| Compound | Theory | Remark | Unrelaxed work of separation [J/m²] |
|---|---|---|---|
| crystalline Hf₃WN₄/amorphous Al₂O₃ stack | ML-r²SCAN | a learned potential made the glass | 1.05 |
| TiY/amorphous HfO₂ stack, with 4.5 interfacial O atoms per nm² | ML-r²SCAN | a learned potential made the glass | 3.82 |
| largely disordered CrMg/amorphous HfSiO₄ stack, with 2 interfacial O atoms per nm² | ML-r²SCAN | a learned potential made the glass | 2.18 |
| crystalline HfCoN₂/amorphous HfO₂ stack, with 2 interfacial O atoms per nm² | ML-r²SCAN | a learned potential made the glass | 3.77 |
| PtOs/amorphous Al₂O₃ stack | ML-r²SCAN | a learned potential made the glass | 1.35 |
| MgY on amorphous HfO2 with 7 O/nm² between them | ML-r²SCAN | a learned potential made the glass | 3.44 |
| Ti₃Ga/amorphous Al₂O₃ stack | ML-r²SCAN | a learned potential made the glass | 2.59 |
| crystalline Mo₃Si/amorphous ZrO₂ stack | ML-r²SCAN | a learned potential made the glass | 2.37 |
| Ti₃Ru/amorphous HfSiO₄ stack | ML-r²SCAN | a learned potential made the glass | 2.87 |
| AuZr/amorphous Al₂O₃ stack | ML-r²SCAN | a learned potential made the glass | 2.24 |
| La₃Cd/amorphous ZrO₂ stack | ML-r²SCAN | a learned potential made the glass | 3.60 |
| Pt₃Cr/amorphous Al₂O₃ stack, with 7 interfacial O atoms per nm² | ML-r²SCAN | a learned potential made the glass | 1.95 |
| SiTa on amorphous HfO2 | ML-r²SCAN | a learned potential made the glass | 1.78 |
| crystalline MoNb on amorphous HfO2 with 7 O/nm² between them | ML-r²SCAN | a learned potential made the glass | 2.72 |
| AuV/amorphous ZrO₂ stack | ML-r²SCAN | a learned potential made the glass | 2.04 |
| largely disordered TiZn/amorphous Al₂O₃ stack | ML-r²SCAN | a learned potential made the glass | 2.92 |